Surrogate-model predictions

Crystal, Space group, System, Theory, Remark, Result
monoclinic gallium(III) oxide, -, (Zn(Ga) + Ge(Ga)) complex, surrogate HSE, shallow levels aren't counted, transition level ε(2+/1+) measured down from the CBM 3.85 eV
monoclinic ZrO2, P21/c, As on O's site next to interstitial H, ML-estimated HSE, -, complex binding energy (positive if bound) for As(O)[5+] + H(i)[1+] ⇌ (As(O)–H(i))[6+] -0.41 eV
rocksalt magnesia, -, "interstitial iron diffusion, triply positive", ML-HSE, -, migration barrier 0.94 eV
bixbyite In2O3, Ia-3, S on O's site next to interstitial Li, ML-HSE, -, complex binding energy (positive if bound) for S(O)[6+] + Li(i)[1+] ⇌ (S(O)–Li(i))[7+] -1.64 eV
hcp ruthenium metal, -, migration of the Cu(Ru)–Vac(Ru) pair, ML-estimated r²SCAN, -, migration barrier 2.08 eV
monoclinic hafnia, "P21/c, No. 14", (P(O) + Cu(Hf)) complex, ML-predicted HSE, shallow levels aren't counted, transition level ε(3−/4−) measured from the VBM 3.95 eV
zincblende gallium antimonide, -, "interstitial palladium diffusion, singly positive", ML-predicted HSE, -, migration barrier 0.27 eV
cubic boron arsenide, -, (Mn(i) + H(i)) complex, estimated HSE, -, complex binding energy (positive if bound) for neutral defects 1.89 eV
diamond-cubic germanium, -, "interstitial tungsten diffusion, doubly positive", estimated r²SCAN, -, migration barrier 1.08 eV
cubic indium(III) phosphide, "F-43m, No. 216", (Vac(In) + N(P)) complex, ML-estimated HSE, -, complex binding energy (positive if bound) for N(P)[0] + Vac(In)[0] ⇌ (N(P)–Vac(In))[0] 0.16 eV
tetragonal stannous oxide, -, "interstitial carbon diffusion, doubly positive", estimated r²SCAN, -, migration barrier 1.03 eV
hexagonal lanthana, -, (Te(O) + C(O)) complex, surrogate HSE, -, complex binding energy (positive if bound) for C(O)[2+] + Te(O)[0] ⇌ (C(O)–Te(O))[2+] 1.6 eV
α-quartz silicon dioxide, "P3221, No. 154", (O(i) + Li(i)) complex, ML-HSE, -, complex binding energy (positive if bound) for Li(i)[1+] + O(i)[0] ⇌ (Li(i)–O(i))[1+] 0.24 eV
zircon-type ZrSiO4, -, (Na(i) + Hf(Si)) complex, ML-predicted HSE, shallow levels aren't counted, transition level ε(1+/1−) measured from the VBM 5.75 eV
4H-SiC, -, Mn-on-C substitution complexed with an O-on-Si substitution, estimated HSE, -, complex binding energy (positive if bound) for Mn(C)[1−] + O(Si)[1−] ⇌ (Mn(C)–O(Si))[2−] 3.13 eV
ordered crystalline IGZO, -, "interstitial argon diffusion, net charge 0", estimated r²SCAN, -, migration barrier 1.09 eV